Machine-learning estimates, not calculations

Crystal & Method & Remark & W$_{sep}$ [J/m^2] \\
\hline
film of fcc Cu(111) on cubic ZnSe$_{2}$(100) & ML-r²SCAN+rVV10 & this method failed a lab check: work of separation & 1.62 \\
P63/mmc CuAlO2(10-10) on P63/mmc MoS2(0001) & ML-r²SCAN+rVV10 & - & 0.37 \\